Neural-network predictions for materials that may not exist

| Compound | Functional | Band offset VBM(Sr2Sn) − VBM(LiNbO3) [eV] |
|---|---|---|
| Sr2Sn (001) [Pnma]/LiNbO3 (11-20) [R3c] stack | ML-r2SCAN+rVV10 with HSE06 band edges | 4.61 |